crystal & method & remark & formation energy [eV atom⁻¹] \\
\hline
a-Co$_{41}$Fe$_{10}$B$_{45}$P$_{4}$ (at.%) & ML-DFT (r2SCAN) & a learned potential made the glass & 0.0 \\
amorphous Ge29Zr71 & ML-r2SCAN+rVV10 & a learned potential made the glass & -0.5 \\
a-La$_{2}$O$_{3}$–ZrO$_{2}$ (77 mol% La$_{2}$O$_{3}$, 23 mol% ZrO$_{2}$) & ML-r2SCAN+rVV10 & a learned potential made the glass & -3.7 \\
a-B$_{2}$O$_{3}$–CaO–SiO$_{2}$–Al$_{2}$O$_{3}$ (36.4 mol% B$_{2}$O$_{3}$, 31.4 mol% CaO, 25.7 mol% SiO$_{2}$, 6.4 mol% Al$_{2}$O$_{3}$) & ML-r2SCAN+rVV10 & a learned potential made the glass & -2.9 \\
amorphous Ge44Se32Te24 & ML-r2SCAN+rVV10 & a learned potential made the glass & -0.1 \\
a-Hf$_{0.89}$Al$_{0.11}$O$_{0.07}$N$_{1.25}$ & ML-r2SCAN+rVV10 & a learned potential made the glass & -1.9 \\
amorphous Zn57Ga25In18 oxide & ML-r2SCAN+rVV10 & a learned potential made the glass & -1.7 \\
amorphous Zr44Sc31Ta20Mg5 oxide & ML-r2SCAN+rVV10 & a learned potential made the glass & -3.5 \\
amorphous Ge16Si6Te78 & ML-r2SCAN+rVV10 & a learned potential made the glass & 0.1 \\
a-In$_{2}$O$_{3}$–WO$_{3}$–GeO$_{2}$–SiO$_{2}$ (53.8 mol% In$_{2}$O$_{3}$, 20 mol% WO$_{3}$, 16.9 mol% GeO$_{2}$, 9.2 mol% SiO$_{2}$) & ML-r2SCAN+rVV10 & a learned potential made the glass & -1.9 \\
a-WO$_{3}$–La$_{2}$O$_{3}$–Ga$_{2}$O$_{3}$–ZnO (80.7 mol% WO$_{3}$, 9.7 mol% La$_{2}$O$_{3}$, 4 mol% Ga$_{2}$O$_{3}$, 5.7 mol% ZnO) & ML-r2SCAN+rVV10 & a learned potential made the glass & -2.5 \\
a-La$_{2}$O$_{3}$–HfO$_{2}$–PbO (32.5 mol% La$_{2}$O$_{3}$, 60.9 mol% HfO$_{2}$, 6.6 mol% PbO) & ML-r2SCAN+rVV10 & a learned potential made the glass & -3.7 \\